Compound; Space group; System; Theory; Result
hexagonal Ta5Nb2; No. 191; -; ML-r²SCAN; E_coh 7.49 eV/atom
trigonal Sr3Ni2Sn2SbPd4; No. 147; -; ML-r²SCAN; C11 112 GPa
orthorhombic K2Be3Se4; No. 72; -; ML-r²SCAN; E_coh 3.66 eV/atom
orthorhombic W3RhB3; No. 63; (001) surface plane; ML-r²SCAN; azimuthally averaged tensile surface stress 4.28 N/m
hexagonal Hf4GaAsC2; No. 187; -; ML-r²SCAN; interband contribution to ε_2 at 1 eV 20.6
K2AcPuO6; Pbam; -; ML-r²SCAN; spacing between the uppermost valence band and the next one of like spin 0.008 eV
tetragonal Zr4In2GaPt; No. 99; -; ML-r²SCAN; interband contribution to ε_2 at 5 eV 11.1
monoclinic BaAl2P2; No. 11; -; ML-r²SCAN; predicted hydrostatic deformation potential of the lowest direct gap (dE/d ln V) 0.89 eV
tetragonal ScMnO4; No. 141; -; ML-r2SCAN+rVV10; FM stabilisation energy against the most favourable competing order -5 meV per magnetic atom
orthorhombic KYbCl3; No. 62; -; ML-r2SCAN + spin-orbit coupling; r2SCAN band gap with spin-orbit coupling 0.54 eV
rhombohedral Mg2ScTlMo4O16; No. 160; -; ML-r²SCAN; largest squared electromechanical coupling coefficient for thickness vibration 0.59 %
rhombohedral In7Si2; No. 166; -; ML-r²SCAN; ρλ along the worst axis 12.8 ×10⁻¹⁶ Ω m²